* Hf36NiTe10IrC25 (Pmm2): ML-DFT-r2SCAN estimated E<sub>g</sub> 0.0 eV
* BaAu<sub>2</sub>SnTe<sub>4</sub> (I222): ML-r2SCAN+rVV10 estimated E<sub>g</sub> 0.2 eV